Formula  Symmetry  Case  Theory  Ionisation energy [eV]
Ca2Ir3O8  C2/m, No. 12  (201) surface, from the bulk band edges  ML-HSE06  5.46
HgCdZn2Se4  I-42m, No. 121  (102) surface, from the bulk band edges  ML-HSE06  6.10
Cs2LiF3  C2/m  (100) surface, from the bulk band edges  ML-HSE06  6.92
Bi2MnSnS6  R3, No. 146  (01-12) surface, from the bulk band edges  ML-r²SCAN+rVV10  5.37
Y4Ag3F18  I-43m  (100) surface, from the bulk band edges  ML-r²SCAN  8.18
Ag2Hf(SeO3)2F2  Cmce, No. 64  (131) surface, from the bulk band edges  ML-HSE06  6.92
MgS2O5  Pbcn  (001) surface, from the bulk band edges  ML-r²SCAN  6.96
PtTi15O32  P-4m2, No. 115  (111) surface, from the bulk band edges  ML-r²SCAN  6.78